# Properties predicted by machine learning for possibly hypothetical materials

1. SnO monolayer supported on Pt(110): ML-r2SCAN+rVV10 with HSE06 band edges (remark: this method failed a lab check) electron injection barrier 2.2 eV
2. monolayer BiOBr on Ti2CCl2: ML-r2SCAN+rVV10 with HSE06 band edges (remark: this method failed a lab check) electron injection barrier -0.1 eV
3. monolayer PdSe2 on Ag(110): ML-r2SCAN+rVV10 with HSE06 band edges (remark: this method failed a lab check) electron injection barrier 0.7 eV
4. GaTe monolayer supported on ZrC(100): ML-r2SCAN+rVV10 with HSE06 band edges (remark: this method failed a lab check) electron injection barrier 0.5 eV
5. monolayer TiS3 on Co(10-10): ML-r2SCAN+rVV10 with HSE06 band edges (remark: this method failed a lab check) electron injection barrier 0.1 eV
6. α-In2Se3 monolayer (tetrahedral In down) supported on Mg(0001): ML-r2SCAN+rVV10 with HSE06 band edges (remark: this method failed a lab check) electron injection barrier 0.1 eV
7. MoSSe monolayer (Se side down) supported on Td-MoTe2: ML-r2SCAN+rVV10 with HSE06 band edges (remark: this method failed a lab check) electron injection barrier 1.1 eV
8. BiOCl monolayer supported on Cd(0001): ML-r2SCAN+rVV10 with HSE06 band edges (remark: this method failed a lab check) electron injection barrier -0.4 eV
9. MoSe2 monolayer supported on RuO2(110): ML-r2SCAN+rVV10 with HSE06 band edges (remark: this method failed a lab check) electron injection barrier 1.4 eV
10. BiOI monolayer supported on Sn(100): ML-r2SCAN+rVV10 with HSE06 band edges (remark: this method failed a lab check) electron injection barrier -0.3 eV
11. monolayer MoTe2 on Al(111): ML-r2SCAN+rVV10 with HSE06 band edges (remark: this method failed a lab check) electron injection barrier 0.5 eV
12. SnSe2 monolayer supported on CuZn(110): ML-r2SCAN+rVV10 with HSE06 band edges (remark: this method failed a lab check) electron injection barrier 0.3 eV
13. monolayer MoSe2 on 1T-TaSe2: ML-r2SCAN+rVV10 with HSE06 band edges (remark: this method failed a lab check) electron injection barrier 1.1 eV
14. BiOI monolayer supported on Pd(111): ML-r2SCAN+rVV10 with HSE06 band edges (remark: this method failed a lab check) electron injection barrier -0.2 eV
15. BiOI monolayer supported on Ir(100): ML-r2SCAN+rVV10 with HSE06 band edges (remark: this method failed a lab check) electron injection barrier -0.3 eV
16. monolayer SnSe on Au(111): ML-r2SCAN+rVV10 with HSE06 band edges (remark: this method failed a lab check) electron injection barrier 1.0 eV
17. BiOI monolayer supported on NiSi2(111): ML-r2SCAN+rVV10 with HSE06 band edges (remark: this method failed a lab check) electron injection barrier -0.2 eV
18. monolayer TiS3 on Mo(110): ML-r2SCAN+rVV10 with HSE06 band edges (remark: this method failed a lab check) electron injection barrier -0.1 eV
19. WSi2N4 monolayer supported on W(110): ML-r2SCAN+rVV10 with HSE06 band edges (remark: this method failed a lab check) electron injection barrier 1.1 eV
20. monolayer SnO on NiAl(110): ML-r2SCAN+rVV10 with HSE06 band edges (remark: this method failed a lab check) electron injection barrier 1.4 eV
21. ZrSe2 monolayer supported on TiS2: ML-r2SCAN+rVV10 with HSE06 band edges (remark: this method failed a lab check) electron injection barrier 0.9 eV
22. monolayer ZrNCl on VN(100): ML-r2SCAN+rVV10 with HSE06 band edges (remark: this method failed a lab check) electron injection barrier 0.1 eV
23. MoTe2 monolayer supported on Rh(111): ML-r2SCAN+rVV10 with HSE06 band edges (remark: this method failed a lab check) electron injection barrier 0.8 eV
24. BiOBr monolayer supported on Sn(100): ML-r2SCAN+rVV10 with HSE06 band edges (remark: this method failed a lab check) electron injection barrier -0.3 eV